Learned estimates of DFT results for real and hypothetical materials (not first-principles results)

At the ML-r²SCAN+rVV10 level, Pu2UFr3Te6 (P21/c) shows an effective mass of electrons of 9.4 m_0.
According to ML-r²SCAN, PbAgF3 (P1) has a high-frequency dielectric constant ε_∞ of 3.46.
According to ML-HSE06, the (01-12) face of Ta6LuBr18 (R-3) (from the bulk band edges) has a valence band maximum below the vacuum level of 5.35 eV.
According to ML-r²SCAN, Ba5Ca2O9 (P-1) has a predicted band gap of 2.88 eV.